Machine-learning estimates, not calculations

Zr(0001) on OsB2(110) (ruthenium diboride structure) was studied in ML-estimated r²SCAN+rVV10 (remark: this method has passed no lab check, and failed one on pairs that react), where its work of separation equals 5.07 J/m².
Within ML-estimated r²SCAN+rVV10, fcc Pd(100) on top of orthorhombic CaZrO₃(010) (remark: this method failed a lab check: work of separation) is found to have a work of separation of 1.63 J/m².
Fe(110) bonded to YB₂(10−11) (aluminium diboride structure) was studied in ML-estimated r²SCAN+rVV10 (remark: this method has passed no lab check, and failed one on pairs that react), where its work of separation equals 3.83 J/m².
Within ML-estimated r²SCAN+rVV10, orthorhombic perovskite SrRuO₃(100) on top of tetragonal Si₃Ge(112) [diamond structure (110)] (remark: this method failed a lab check: work of separation) is found to have a work of separation of 2.83 J/m².
Within ML-estimated r²SCAN+rVV10, hexagonal Zr₃Al₃C₅(0001) on top of monoclinic MoO₂(100) is found to have a work of separation of 2.78 J/m².
Pnnm PtGe2(010) on P4/mmm MnPt(001) was studied in ML-estimated r²SCAN+rVV10, where its work of separation equals 3.3 J/m².
P-6m2 WN(10-10) on R-3m RbLaS2(0001) was studied in ML-estimated r²SCAN+rVV10 (remark: this method failed a lab check: work of separation), where its work of separation equals 0.28 J/m².
P42/mnm MnF2(101) on R-3m SrNiF6(11-20) was studied in ML-estimated r²SCAN+rVV10, where its work of separation equals 0.51 J/m².
cubic LuPd(100) on top of L21 Co₂MnGe(111) was studied in ML-estimated r²SCAN+rVV10, where its work of separation equals 4.18 J/m².
zinc-blende ZnTe(100) on top of hexagonal YCuO₂(11-22) was studied in ML-estimated r²SCAN+rVV10, where its work of separation equals 0.86 J/m².
Ce(001) bonded to WSi₂(001) (molybdenum disilicide structure) was studied in ML-estimated r²SCAN+rVV10 (remark: this method has passed no lab check, and failed one on pairs that react), where its work of separation equals 3.47 J/m².
Within ML-estimated r²SCAN+rVV10, P42/nmc HfO2(001) on Fd-3m Y2Ti2O7(100) is found to have a work of separation of 2.1 J/m².
Within ML-estimated r²SCAN+rVV10, tetragonal VNi₃(001) on top of orthorhombic PdGe(101) is found to have a work of separation of 3.67 J/m².
Within ML-estimated r²SCAN+rVV10, orthorhombic SrSn(001) on top of hexagonal Sc₅Si₃(10-10) is found to have a work of separation of 1.45 J/m².
Within ML-estimated r²SCAN+rVV10, Na(110) on MgCO3(10−14) (calcite structure) (remark: this method failed a lab check: a work of adhesion's change between two substrates) is found to have a work of separation of 0.52 J/m².
Within ML-estimated r²SCAN+rVV10, rhombohedral B₁₃C₂(01-12) on top of α-CdP₂(100) (remark: this method failed a lab check: work of separation) is found to have a work of separation of 2.38 J/m².
Within ML-estimated r²SCAN+rVV10, fcc Cu(111) on top of orthorhombic Nb₂B₃(010) is found to have a work of separation of 3.66 J/m².
monoclinic Ta₆S(10-1) on top of orthorhombic GdAlO₃(100) was studied in ML-estimated r²SCAN+rVV10 (remark: this method failed a lab check: work of separation), where its work of separation equals 2.31 J/m².
Pm-3m CoGa(110) on Pnnm FeSe2(101) was studied in ML-estimated r²SCAN+rVV10 (remark: this method failed a lab check: work of separation), where its work of separation equals 1.39 J/m².
Pm-3m HfRu(111) on P63/mmc Ti2GaC(0001) was studied in ML-estimated r²SCAN+rVV10, where its work of separation equals 4.62 J/m².
Within ML-estimated r²SCAN+rVV10, hexagonal Pt₂Ge(10-10) on top of orthorhombic antiperovskite Sr₃SiO(100) (remark: this method failed a lab check: work of separation) is found to have a work of separation of 2.33 J/m².
rhombohedral BaTiF₆(11-20) on top of tetragonal BaO₂(110) was studied in ML-estimated r²SCAN+rVV10, where its work of separation equals 0.44 J/m².
Within ML-estimated r²SCAN+rVV10, Fdd2 Y3Ge5(010) on R-3c Ga2O3(01-12) (remark: this method failed a lab check: work of separation) is found to have a work of separation of 1.68 J/m².
cubic BAs(110) on top of tetragonal InGaAs₂(100) [zincblende (110)] was studied in ML-estimated r²SCAN+rVV10, where its work of separation equals 1.19 J/m².
Within ML-estimated r²SCAN+rVV10, hexagonal Ti₂InN(10-10) on top of AuCu3-type TmIn₃(100) is found to have a work of separation of 1.59 J/m².
RuAl(110) bonded to TiC(110) (rock salt structure) was studied in ML-estimated r²SCAN+rVV10 (remark: this method has passed no lab check, and failed one on pairs that react), where its work of separation equals 4.61 J/m².
Within ML-estimated r²SCAN+rVV10, hexagonal Cd(0001) on top of rhombohedral RbLaO₂(10-14) (remark: this method failed a lab check: work of separation) is found to have a work of separation of 0.59 J/m².
Within ML-estimated r²SCAN+rVV10, rutile RuO₂(100) on top of cementite-type Cr₃C(010) is found to have a work of separation of 5.99 J/m².
Fm-3m Rh2P(110) on P63/mmc Re(0001) was studied in ML-estimated r²SCAN+rVV10, where its work of separation equals 4.18 J/m².
Within ML-estimated r²SCAN+rVV10, P-3m1 Co2AlSi2(0001) on C2/c Bi2Ti4O11(201) (remark: this method failed a lab check: work of separation) is found to have a work of separation of 1.14 J/m².
P63/mmc Tc(0001) on P6/mmm BaAg5(0001) was studied in ML-estimated r²SCAN+rVV10, where its work of separation equals 2.63 J/m².
Within ML-estimated r²SCAN+rVV10, cubic MgS(100) on top of orthorhombic SrSnO₃(010) is found to have a work of separation of 0.92 J/m².